Output of a DFT surrogate (not simulated directly).

Q: What does ML-DFT (r2SCAN) give for amorphous Ni43Si57 (remark: a learned potential made the glass; the modulus is about 15% above a fully relaxed glass's)?
A: The Young's modulus is 147 GPa.

Task: estimate the ML-DFT (r2SCAN) result for LaTa3Ti10Nb3V in P-1, No. 2.
Answer: estimated band gap 0.00 eV